Approximate values from a learned model for possibly hypothetical materials.

Calculations on SnRhB (Pbam, #55) with ML-r2SCAN meta-GGA yield an estimated band gap of 0.0 eV.